crystal & space group & method & width of the hyperbolic frequency range [eV] \\
\hline
ordered Ga$_{3}$Cu$_{6}$Si$_{0.5}$Sn$_{1.5}$Ge$_{9}$ & P2/m & ML-r2SCAN & 0.000 \\
Ba$_{2}$Al$_{3}$Ga$_{4}$Ge & P$\bar{4}$m2 & ML-r2SCAN & 0.049 \\
BaMgIn$_{2}$Ge & Imm2 & ML-r2SCAN & 0.000 \\
Sc2CMn & R-3m & ML-r2SCAN & 0.000 \\
Zr$_{3}$ScZn$_{8}$Ni$_{4}$O$_{3}$ & R$\bar{3}$m & ML-r2SCAN & 0.000 \\
Y2TiCo2 & I4/mmm & ML-r2SCAN & 0.000 \\
La$_{2}$CoRuSn$_{2}$ & P$\bar{4}$m2 & ML-r2SCAN & 0.000 \\
ScCa$_{2}$ & C2/m & ML-r2SCAN & 0.000 \\